Machine-learning estimates, not calculations

Task: estimate the estimated r2SCAN+rVV10 result for the Ru(0001)/MgAl$_{2}$O$_{4}$(001) interface (remark: this method failed a lab check: a work of adhesion's change between two substrates).
Answer: work of interfacial separation per unit area 1.02 J/m²

Q: What does estimated r2SCAN+rVV10 give for the tetragonal W$_{5}$Si$_{3}$(100)/monoclinic MgWO$_{4}$(010) interface (remark: this method failed a lab check: work of separation)?
A: The interface separation energy is 1.36 J/m².

Q: What does estimated r2SCAN+rVV10 give for Fdd2 Y3Ge5(011) on Pnnm CrB4(101)?
A: The interface separation energy is 2.26 J/m².

Task: estimate the estimated r2SCAN+rVV10 result for R-3c Zr3O(0001) on R-3m Ba3V2O8(0001) (remark: this method failed a lab check: work of separation).
Answer: interface separation energy 0.5 J/m²

Task: estimate the estimated r2SCAN+rVV10 result for the cubic Ni$_{3}$Si(100)/rhombohedral ZnCO$_{3}$(10$\bar{1}$4) interface (remark: this method failed a lab check: work of separation).
Answer: interface separation energy 0.93 J/m²

Q: What does estimated r2SCAN+rVV10 give for the trigonal ZrSe$_{2}$(0001)/orthorhombic BaCu$_{4}$S$_{3}$(010) interface?
A: The interface separation energy is 0.53 J/m².

Q: What does estimated r2SCAN+rVV10 give for the rhombohedral BaSiF$_{6}$(11$\bar{2}$0)/trigonal Te(10$\bar{1}$0) interface?
A: The interface separation energy is 0.19 J/m².

Task: estimate the estimated r2SCAN+rVV10 result for the rhombohedral Al$_{2}$O$_{3}$(0001)/cubic Li$_{2}$S(111) interface.
Answer: interface separation energy 1.71 J/m²

Q: What does estimated r2SCAN+rVV10 give for the cubic Pt(111)/hexagonal SrCuAs(0001) interface (remark: this method failed a lab check: work of separation)?
A: The interface separation energy is 1.72 J/m².

Q: What does estimated r2SCAN+rVV10 give for the cubic TiN(100)/tetragonal TbPO$_{4}$(110) interface (remark: this method failed a lab check: work of separation)?
A: The interface separation energy is 0.99 J/m².

Q: What does estimated r2SCAN+rVV10 give for the hexagonal ZrNi$_{3}$(10$\bar{1}$1)/hexagonal Ta$_{2}$GaC(0001) interface?
A: The interface separation energy is 5.51 J/m².

Task: estimate the estimated r2SCAN+rVV10 result for the orthorhombic K$_{2}$SO$_{4}$(100)/rhombohedral Bi$_{2}$Se$_{3}$(0001) interface.
Answer: interface separation energy 0.16 J/m²

Q: What does estimated r2SCAN+rVV10 give for the tetragonal HfH$_{2}$(101)/hexagonal ScAl$_{3}$C$_{3}$(0001) interface (remark: this method failed a lab check: work of separation)?
A: The interface separation energy is 1.46 J/m².

Task: estimate the estimated r2SCAN+rVV10 result for the hexagonal AuSn(0001)/tetragonal MnIr(112) interface.
Answer: interface separation energy 3.01 J/m²

Q: What does estimated r2SCAN+rVV10 give for the cubic ZrIr$_{3}$(100)/hexagonal Nb$_{2}$GaC(0001) interface?
A: The interface separation energy is 6.64 J/m².

Q: What does estimated r2SCAN+rVV10 give for the tetragonal Mo$_{5}$Ge$_{3}$(110)/tetragonal V$_{3}$B$_{2}$(201) interface?
A: The interface separation energy is 4.61 J/m².

Q: What does estimated r2SCAN+rVV10 give for Pm-3m RuAl(110) on P3221 SiO2(10-11) (remark: this method failed a lab check: work of separation)?
A: The interface separation energy is 2.15 J/m².

Q: What does estimated r2SCAN+rVV10 give for Fm-3m PbTe(100) on P3121 GeO2(01-11)?
A: The interface separation energy is 1.09 J/m².

Q: What does estimated r2SCAN+rVV10 give for the cubic LaMg$_{2}$(111)/cubic Na(111) interface?
A: The interface separation energy is 1.12 J/m².

Q: What does estimated r2SCAN+rVV10 give for the monoclinic CuAl(11$\bar{2}$)/cubic PdAs$_{2}$(110) interface?
A: The interface separation energy is 2.15 J/m².

Task: estimate the estimated r2SCAN+rVV10 result for the cubic MgAg(100)/orthorhombic InPO$_{4}$(011) interface (remark: this method failed a lab check: work of separation).
Answer: interface separation energy 2.03 J/m²

Task: estimate the estimated r2SCAN+rVV10 result for the cubic Au(111)/hexagonal BaAg$_{5}$(0001) interface.
Answer: interface separation energy 2.23 J/m²

Q: What does estimated r2SCAN+rVV10 give for the cubic FeRh(100)/tetragonal Hf$_{5}$Te$_{4}$(110) interface?
A: The interface separation energy is 2.07 J/m².

Q: What does estimated r2SCAN+rVV10 give for the rhombohedral B$_{13}$C$_{2}$(0001)/hexagonal Zr(0001) interface?
A: The interface separation energy is 5.08 J/m².